## BiSc(BO₃)₂ [R-3], hydrogen interstitial defect (Hᵢ), in the growth regime where the defect forms most readily
ML-r²SCAN with HSE06 band edges results
remark: further charges may be stable
midgap formation energy: 1.29 eV

## La₇SiBi₂N₂ [I4/mmm]
ML-r²SCAN+rVV10 results
predicted band gap: 0.00 eV

## ScPd on BAs(001)
ML-r²SCAN with HSE06 band edges results
remark: this method failed a lab check
φ_Bn: 1.06 eV

## PbTiO₃–Y₀.₅Bi₀.₅GaO₃ heterointerface on SrGeO₃(001)
an ML model of a dielectric-dependent hybrid + spin-orbit coupling results
remark: this method failed a lab check
barrier height for holes going from PbTiO₃ to Y₀.₅Bi₀.₅GaO₃: 0.22 eV